Estimates for ideal, clean interfaces

1. K2O(110)/Li3Sb(110) interface: ML-r2SCAN+rVV10 work of separation 1.1 J/m²
2. Pt(110)/TeO2(110) interface: ML-r2SCAN+rVV10 (remark: this method failed a lab check: work of separation) work of separation 1.3 J/m²
3. CoB(001)/Sb2AsS2(20-1) interface: ML-r2SCAN+rVV10 (remark: this method failed a lab check: work of separation) work of separation 1.94 J/m²
4. Cu2CdSiS4(010)/RbNdS2(0001) interface: ML-r2SCAN+rVV10 work of separation 0.27 J/m²
5. ZrSe2(0001)/Ag3PS4(010) interface: ML-r2SCAN+rVV10 work of separation 0.3 J/m²
6. SnSe(100) (Pnma)/Ca2PI(10-14) interface: ML-r2SCAN+rVV10 work of separation 0.67 J/m²
7. interface between Cu(001) and Si-terminated RuSi(111) (caesium chloride type): ML-r2SCAN+rVV10 (remark: this method has passed no lab check, and failed one on pairs that react) work of separation 3.25 J/m²
8. BaMoO3(111)/Hf(10-11) interface: ML-r2SCAN+rVV10 work of separation 2.94 J/m²
9. NiTe2(0001)/Y2Si2O7(110) interface: ML-r2SCAN+rVV10 (remark: this method failed a lab check: work of separation) work of separation 0.44 J/m²
10. Pt6Si5(001)/Mg(10-11) interface: ML-r2SCAN+rVV10 work of separation 2.8 J/m²
11. ferroelectric orthorhombic HfO2(100)/ZrGeO4(001) interface: ML-r2SCAN+rVV10 work of separation 2.5 J/m²
12. YB2(10-11)/NiB(110) interface: ML-r2SCAN+rVV10 work of separation 3.19 J/m²
13. Al(111) on CaMoO4(112) (scheelite structure): ML-r2SCAN+rVV10 (remark: this method failed a lab check: a work of adhesion's change between two substrates) work of separation 0.64 J/m²
14. MoB2(10-11)/Mo2GaC(10-12) interface: ML-r2SCAN+rVV10 work of separation 4.33 J/m²
15. YbIn(110)/Y2BiO2(001) interface: ML-r2SCAN+rVV10 work of separation 2.03 J/m²
16. BaNb4O6(001)/MgS(100) interface: ML-r2SCAN+rVV10 (remark: this method failed a lab check: work of separation) work of separation 0.69 J/m²